Machine-learning estimates for known or invented materials (not simulated directly)

Q: What does ML-r²SCAN give for Hf2 Mg1 Nb1 (102) (space group No. 123)?
A: The work function is 4.20 eV.

Q: What does ML-r²SCAN give for Ir1 Pd3 Te8 (001) (space group No. 12)?
A: The adsorption energy of CO by r2SCAN is -0.39 eV.

Task: estimate the ML-r²SCAN result for Al1 Cl4 I5 Sn3 (0001) (space group No. 147).
Answer: ionization energy 6.67 eV

Task: estimate the ML-r²SCAN+rVV10 result for bilayer MnGe2 (remark: this method failed a lab check).
Answer: work of separation 0.426 J/m²